Estimates for ideal, clean interfaces

cubic ZnSe(110)/perovskite NdScO3(100) interface
functional: surrogate r2SCAN+rVV10
work of separation per unit area: 1.2 J m⁻²

hexagonal ScB2(0001)/orthorhombic Cr3C2(101) interface
functional: surrogate r2SCAN+rVV10
work of separation per unit area: 5.3 J m⁻²

I41/a CaWO4(001) on Fm-3m LiBr(100)
functional: surrogate r2SCAN+rVV10
work of separation per unit area: 0.8 J m⁻²

rhombohedral NaLuS2(0001)/orthorhombic YCuS2(001) interface
functional: surrogate r2SCAN+rVV10
work of separation per unit area: 0.7 J m⁻²